Machine-learning estimates, not calculations

Within estimated hybrid DFT (HSE06), interstitial Li next to interstitial Mn in 3C-SiC in F-43m (remark: shallow levels aren't counted) is found to have a transition level above valence band (+2/+1) of 1.25 eV.